Estimated by a model fitted to DFT

| formula | method | remark | work of separation [J/m²] |
|---|---|---|---|
| film of SrPd2(111) on ZrIr3(100) | estimated r2SCAN+rVV10 | - | 2.92 |
| film of BaWO4(101) on BeSe(110) | estimated r2SCAN+rVV10 | - | 0.57 |
| K(110) deposited on B-terminated NbB2(0001) | estimated r2SCAN+rVV10 | this method has passed no lab check, and failed one on pairs that react | 1.54 |
| film of WSi2(001) on HfMo2(110) | estimated r2SCAN+rVV10 | - | 4.92 |